Machine-learning estimates, not calculations

1. Pm-3m ZrRu(100) on Fm-3m NiSi2(110): ML-predicted r2SCAN+rVV10 ideal work of separation 4.26 J m-2
2. orthorhombic Co2Si(101)/tetragonal AgYTe2(101): ML-predicted r2SCAN+rVV10 (remark: this method failed a lab check: work of separation) ideal work of separation 2.02 J m-2
3. I-42m V3S(110) on Pm-3m ScF3(110): ML-predicted r2SCAN+rVV10 (remark: this method failed a lab check: work of separation) ideal work of separation 0.82 J m-2
4. Fm-3m Pt(100) on Pca21 HfO2(100): ML-predicted r2SCAN+rVV10 (remark: this method failed a lab check: work of separation) ideal work of separation 1.53 J m-2
5. Pd(001) on an Al2SiO5(101) (andalusite type) substrate: ML-predicted r2SCAN+rVV10 (remark: this method failed a lab check: a work of adhesion's change between two substrates) ideal work of separation 1.03 J m-2
6. Pm-3m YMg(111) on P-3c1 Mg4Ta2O9(0001): ML-predicted r2SCAN+rVV10 (remark: this method failed a lab check: work of separation) ideal work of separation 2.17 J m-2
7. MAX-phase Zr2InN(0001)/orthorhombic InSbS3(001): ML-predicted r2SCAN+rVV10 (remark: this method failed a lab check: work of separation) ideal work of separation 3.83 J m-2
8. L10 NbIr(110)/MAX-phase Zr2InN(0001): ML-predicted r2SCAN+rVV10 ideal work of separation 5.08 J m-2
9. P6/mmm YGa2(10-11) on P63/mmc Ti3AlC2(0001): ML-predicted r2SCAN+rVV10 ideal work of separation 3.27 J m-2
10. cubic BaMoO3(110)/cubic NiAl(110): ML-predicted r2SCAN+rVV10 ideal work of separation 1.39 J m-2
11. F-43m InP(110) on P-3m1 BaMg2Bi2(0001): ML-predicted r2SCAN+rVV10 ideal work of separation 0.84 J m-2
12. monoclinic Nb6C5(110)/rhombohedral RbHoS2(0001): ML-predicted r2SCAN+rVV10 (remark: this method failed a lab check: work of separation) ideal work of separation 0.62 J m-2
13. α-Ti2Se(110)/hexagonal Tm(0001): ML-predicted r2SCAN+rVV10 ideal work of separation 2.85 J m-2
14. Pnnm CaBr2(010) on R-3m RbLaSe2(10-14): ML-predicted r2SCAN+rVV10 ideal work of separation 0.39 J m-2
15. cubic SrF2(111)/wurtzite CuI(10-10): ML-predicted r2SCAN+rVV10 ideal work of separation 0.32 J m-2
16. WC-type MoP(10-10)/tetragonal V5Si3(110): ML-predicted r2SCAN+rVV10 ideal work of separation 4.22 J m-2
17. α-Ga(001)/trigonal BeF2(10-11): ML-predicted r2SCAN+rVV10 (remark: this method failed a lab check: work of separation) ideal work of separation 0.46 J m-2
18. hexagonal Nb2GaC(0001)/β-TeO3(01-12): ML-predicted r2SCAN+rVV10 (remark: this method failed a lab check: work of separation) ideal work of separation 8.32 J m-2
19. antiperovskite Ti3AlN(111)/rhombohedral NiCl2(0001): ML-predicted r2SCAN+rVV10 (remark: this method failed a lab check: work of separation) ideal work of separation 0.34 J m-2
20. hexagonal Be(0001)/rock-salt TbAs(100): ML-predicted r2SCAN+rVV10 ideal work of separation 1.48 J m-2
21. cubic Fe3O4(100)/pyrite-type RuSe2(100): ML-predicted r2SCAN+rVV10 (remark: this method failed a lab check: work of separation) ideal work of separation 1.47 J m-2
22. orthorhombic ScGe(001)/cubic V3Sn(110): ML-predicted r2SCAN+rVV10 ideal work of separation 3.42 J m-2
23. monoclinic Ni3Sn4(001)/cubic YPt3(110): ML-predicted r2SCAN+rVV10 ideal work of separation 3.34 J m-2
24. P63/mmc NbSe2(0001) on Pm-3m VIr3(111): ML-predicted r2SCAN+rVV10 ideal work of separation 1.82 J m-2